Learned estimates of DFT results (not calculations):

At the ML-r2SCAN+rVV10 level, melt-quenched amorphous B36C44N20 (3.256 g/cm3) (remark: a learned potential made the glass) shows an elastic modulus of 640 GPa.

According to ML-r2SCAN, the (1-12) facet of AsBi23Ge2O40 (P1) (from the bulk band edges) has an ionization potential of 5.22 eV.

According to ML-r2SCAN+U, Ba2Mn2O13PSi2Ti (P-1) has a valence-band hole effective mass of 8.5 mₑ.

According to ML-r2SCAN, BLu3Po2Tl2 (P-4m2) has a formation energy of -0.60 eV atom⁻¹.

At the ML-r2SCAN+rVV10 level, Ta3N5(110) covered by CoAl(110) (remark: this method failed a lab check) shows a separation work of 1.88 J/m².

According to ML-r2SCANh, La2O9Ti3 (P2_1/m) has an estimated E_gap of 3.66 eV.

According to ML-HSE06, GaOPZn (Pna2_1) has an estimated E_gap of 1.70 eV.

At the ML-HSE06 level, STe2Y2 (Immm) shows an estimated E_gap of 1.13 eV.